Neural-network predictions for possibly hypothetical materials.

With ML-DFT (r2SCAN), we obtain for Ga2IrNb3O12 [P21/c, monoclinic] (remark: without LO-TO splitting) an ω_max(Γ) of 836 cm^-1.
Calculations on a neutral aluminum vacancy (V_{Al}) in Al4Ni5Sn4Ge3 [P4mm, tetragonal] (Al-rich regime) with ML-DFT (r2SCAN) yield a formation energy of 1.13 eV.